Estimates from a network trained on simulations (not first-principles results).

- SrBeBiH in P-3m1: ML-r2SCAN (remark: without LO-TO splitting) highest Γ-point phonon frequency 1554 1/cm
- Si0.68Ge0.18Al0.14O1.93 glass: ML-r2SCAN+rVV10 (remark: a learned potential made the glass) Young's modulus (Y) 65 GPa
- Cs2Rb2Al2CSe3 in C2/c, C on Al's site, in the growth that favours it most: ML-r2SCAN with HSE06 band edges (remark: further charges may be stable) E_form (EF at midgap) 3.19 eV
- FeCo2Si/Si(110) Schottky junction: ML-r2SCAN with HSE06 band edges (remark: this method failed a lab check) electron barrier height 0.49 eV
- Bi2O2(SeO4) in C2/c, neutral O vacancy, O-rich: ML-r2SCAN formation enthalpy 1.27 eV
- PdZn5 in Pmmn: ML-r2SCAN plasma frequency ωp 7.53 eV
- TaN(110) contact to monolayer WSi2N4: ML-r2SCAN+rVV10 Wad (unrelaxed) 1.11 J/m^2
- Ag2MgGeSe3S in Pc: ML-HSE06 predicted bandgap energy 1.80 eV
- W6S in C2/c, single S ↔ W site swap, charge: 0: ML-r2SCAN formation energy of a close antisite pair 2.88 eV
- Rb6HCl2F3 in C2/m: ML-r2SCAN+rVV10 me* 0.84 m₀
- Tb2NBr3 in C2/m: ML-r2SCAN+rVV10 bulk modulus B0 30.1 GPa
- KBiTeS in F-43m: ML-r2SCAN and r2SCAN+rVV10 εs 48.6
- Mg9NpN8 in Pbcn: ML-HSE06 high-frequency dielectric constant ε∞ 5.50
- Nb0.6La0.4O2.1/GaN: ML-r2SCAN with hybrid band edges (remark: a learned potential made the glass; this method failed a lab check) ΔEc (barrier for electrons) 1.27 eV
- Na3NbS4 (100) in I-43m: ML-r2SCAN+rVV10 E_vac − E_VBM 5.96 eV
- amorphous Zr59Ti41 oxide: ML-r2SCAN+rVV10 (remark: a learned potential made the glass) Young's modulus (Y) 134 GPa